Estimated by a model fitted to DFT

With ML-estimated HSE06, we obtain for Mg on Hf's site next to Mg on Zr's site in Hf0.5Zr0.5O2 in hafnia's polar orthorhombic form, with Hf and Zr in alternate (001) planes an equilibrium binding energy at the host's own trapped hole's level of 0.97 eV. Calculations on Te at a N site paired with a Si vacancy in beta-Si3N4 [P63/m] with ML-HSE06 yield a binding energy, neutral complex from neutral partners of 9.72 eV. Calculations on the O interstitial as a nearest neighbour of substitutional Si on the N site in 2H-AlN with ML-HSE06 (remark: shallow levels aren't counted) yield a E_C − ε(+2/+1) of 4.1 eV. With ML-HSE06, we obtain for Mg substituting for Hf next to a Cu atom at an interstitial site in HfO2 [Pca21] a binding energy for E_F pinned at the host's own trapped hole's level of 0.19 eV. With ML-estimated HSE06, we obtain for the nearest-neighbour configuration of an interstitial Ni atom and the La_Zr substitutional defect in m-ZrO2 (remark: shallow levels aren't counted) a -1/-2 thermodynamic level (from VBM) of 5.13 eV. Calculations on a nearest-neighbor pair of Ti replacing a Zn atom and substitutional Ag on the Zn sublattice in wurtzite ZnO with surrogate HSE06 yield a Fermi-level-dependent binding energy at the conduction band's bottom of 0.85 eV. With ML-HSE06, we obtain for scandium at a silicon site beside palladium at a silicon site in 4H-SiC (remark: shallow levels aren't counted) a transition level above valence band (0/-1) of 0.81 eV. Calculations on a H_i interstitial beside phosphorus in place of one silicon atom in α-quartz SiO2 with surrogate HSE06 yield an energy gain upon P_Si(+1) + H_i(+1) → P_Si–H_i(+2) of -1.18 eV. With ML-estimated HSE06, we obtain for P occupying one Sb site in the first coordination shell of N substituting for Sb in cubic GaSb a neutral binding energy of -0.09 eV. Calculations on La on Sn's site next to Zn on Sn's site in rutile SnO2 with surrogate HSE06 yield a binding energy of the -3 complex of -0.53 eV. Calculations on a C atom at an interstitial site beside a Sn atom occupying a Cu site in Cu2O [Pn-3m] with ML-HSE06 yield a complex binding energy for total charge -1 of 1.53 eV. Calculations on Na on Co moving with a neighbouring V_Co in CoSi2 [Fm-3m] (fluorite-type) with surrogate r2SCAN yield a kinetic barrier to long-range diffusion of 2.9 eV. Calculations on the K_Ga-Mg_Ga pair in In0.5Ga0.5As, with In and Ga in alternate (001) planes (the real alloy is mostly random) with ML-estimated HSE06 yield a pair binding energy for a Fermi level at the conduction band's bottom of -0.45 eV. With ML-estimated HSE06, we obtain for the S_Si substitutional defect next to the Be_i defect in silicon a binding energy when E_F lies at the valence band's top of -0.14 eV. Calculations on sodium at a titanium site beside sodium on the titanium site in anatase TiO2 with ML-estimated HSE06 (remark: shallow levels aren't counted) yield a -2/-4 transition level relative to the CBM (downward) of 1.91 eV. With surrogate HSE06, we obtain for Cd at a site normally held by Mg immediately neighbouring Fe occupying one Mg site in periclase (MgO) (remark: shallow levels aren't counted) a 0/-1 charge-state transition energy above the VBM of 5.94 eV. Calculations on the Ge interstitial in charge state +2 in Y2O3 [Ia-3] (bixbyite) with ML-estimated HSE06 yield a kinetic barrier to long-range diffusion of 1.56 eV. With estimated HSE06, we obtain for the nearest-neighbour configuration of the Ga-on-Ge substitution and the C_O substitutional defect in rutile GeO2 (remark: shallow levels aren't counted) a transition level above valence band (+1/-1) of 2.38 eV. With ML-HSE06, we obtain for gallium on the silicon site paired with a Zn_Si substitution in zinc-blende SiGe [F-43m] (an ordered alloy) (remark: shallow levels aren't counted) a transition level above valence band (0/-1) of 0.1 eV. With ML-predicted r2SCAN, we obtain for the interstitial F atom [+1] in GaAs (zinc-blende) a migration enthalpy of 1.28 eV. With surrogate HSE06, we obtain for a nearest-neighbor pair of a lithium atom at an interstitial site and interstitial carbon in 2H-MoS2 a binding energy (positive if they attract) (C_i(-1) + Li_i(+1) + e⁻ → C_i–Li_i(-1)) of 1.04 eV. Calculations on N on O's site next to Si on Zn's site in crystalline InGaZnO4, with Ga and Zn ordered in rows with surrogate HSE06 yield a binding energy for E_F pinned at the conduction band's bottom of 1.3 eV. Calculations on a complex of Cl in place of one O atom and substitutional Sb on the La sublattice in A-type La2O3 with ML-predicted HSE06 (remark: shallow levels aren't counted) yield a transition level above valence band (-1/-2) of 4.98 eV. Calculations on W occupying one Ga site and substitutional Zn on the Ga site side by side in wurtzite GaN with ML-estimated HSE06 (remark: shallow levels aren't counted) yield a charge transition level (+2/+1) below the conduction band minimum of 1.54 eV.